Rough figures, taken from calculations and perturbed at random.

The predicted binding energy (positive if they attract) (between neutral defects) for the complex formed by cadmium on the gallium site and a vacant nitrogen site in hexagonal GaN, using approximate hybrid DFT (HSE06), is about 4.9 eV.
At the approximate hybrid DFT (HSE06) level, the binding energy (positive if they attract) (between neutral defects) for the complex formed by carbon on the silicon site and an oxygen interstitial in zinc-blende SiGe (F4̄3m, cubic, modeled as an ordered alloy) (remark: C_Si–O_i(0) can rearrange into a lower defect; C_Si(0) can rearrange into a lower defect) is about 0.79 eV.
Entry for the complex formed by barium on the hafnium site and zirconium on the hafnium site in monoclinic HfO₂ (P2₁/c, monoclinic) (remark: the host may rearrange around Ba_Hf–Zr_Hf(0); the host may rearrange around Ba_Hf(0)): approximate hybrid DFT (HSE06) binding energy (positive if they attract) (between neutral defects) = about 0.48 eV.
We consider the complex formed by boron on the germanium site and phosphorus on the silicon site in zinc-blende SiGe (modeled as an ordered alloy) (remark: P_Si(+1) can rearrange into a lower defect), for which the approximate hybrid DFT (HSE06) binding energy (positive if they attract) (between neutral defects) is 1.11 eV.
Based on approximate hybrid DFT (HSE06), the binding energy (positive if they attract) (between neutral defects) for the complex formed by sulfur on the nitrogen site and sulfur on the nitrogen site in BN (F4̄3m, cubic) is estimated at 0.8 eV.
Entry for the complex formed by gallium on the silicon site and gallium on the silicon site in 4H-SiC (P6₃mc, hexagonal): approximate hybrid DFT (HSE06) binding energy (positive if they attract) (between neutral defects) = 0.21 eV.
Density functional theory with approximate hybrid DFT (HSE06) puts the binding energy (positive if they attract) (between neutral defects) for the complex formed by sulfur on the oxygen site and tin on the zinc site in wurtzite ZnO (P6₃mc, hexagonal) at -0.66 eV.
The approximate hybrid DFT (HSE06) functional places the binding energy (positive if they attract) (between neutral defects) for the complex formed by boron on the gallium site and magnesium on the gallium site in wurtzite GaN at about 0.8 eV.
In the case of Zr on Sc's site next to a vacancy of O in cubic Sc2O3 (Ia-3), the binding energy (positive if they attract) (between neutral defects) from approximate hybrid DFT (HSE06) is 0.0 eV.
The approximate hybrid DFT (HSE06) prediction for the binding energy (positive if they attract) (between neutral defects) of the complex formed by tin on the indium site and a vacant oxygen site in InGaZnO₄ (P2/m, monoclinic, modeled as an ordered alloy) is about 0.25 eV.
We consider the complex formed by lanthanum on the hafnium site and a vacant oxygen site in HfZrO₄ (Pc, monoclinic, modeled as an ordered alloy), for which the approximate hybrid DFT (HSE06) binding energy (positive if they attract) (between neutral defects) is 4.0 eV.
The binding energy (positive if they attract) (between neutral defects) for the complex formed by carbon on the nitrogen site and carbon on the silicon site in β-Si₃N₄ (P6₃/m, hexagonal), according to approximate hybrid DFT (HSE06), is about 1.53 eV.
